Read every value below as a machine-learned estimate of what the stated method would give, not as a calculation or measurement. Some random noise has been added.

The ML-predicted r2SCAN+rVV10 result for the film-substrate work of separation (including relaxation, with the impurity remaining on the surface where it is more stable) of Pt3Sn(111) on AlF3(01-12) (rhombohedral trifluoride structure) with 7.6 atoms of C per square nanometre between them (remark: this method failed a lab check: a work of adhesion's change between two substrates) is 0.6 J/m².
Within ML-predicted r2SCAN+rVV10, the film-substrate work of separation (including relaxation, with the impurity remaining on the surface where it is more stable) for Ag(111) on ζ-Fe2N-type W2C(111) with 9.2 atoms of Cr per square nanometre between them (remark: this method has passed no lab check, and failed one on pairs that react) comes to 3.16 J/m2.
In this work, the relaxed separation work (lower of the values for leaving the impurity on the film or on the substrate) for Cu(111) in contact with Ti2N(111) (anti-rutile structure) across an interface containing H at an areal density of 6.2 nm^-2 (remark: not checked against measurements) at the ML-predicted r2SCAN level is about 1.6 J/m2.
For Co2Si-type Ni2Si(210) covered first with Cl at 1/2 monolayer coverage and then with In(101) (remark: this method has passed no lab check, and failed one on pairs that react), ML-predicted r2SCAN+rVV10 gives the relaxed work of separation as 1.52 J/m².
The relaxed work of separation that ML-predicted r2SCAN assigns to Pb(111) bonded to La2SiO5(100) (X1 oxyorthosilicate structure) with an amount of P equivalent to 1 ML in between (remark: not checked against measurements) is about 0.7 J/m2.
Evaluating the work of separation after relaxation for Au(001) in contact with rock salt-type VC(001) across an interface containing an amount of O equivalent to 1/3 ML (remark: this method has passed no lab check, and failed one on pairs that react) with ML-predicted r2SCAN+rVV10 gives 1.0 J/m².
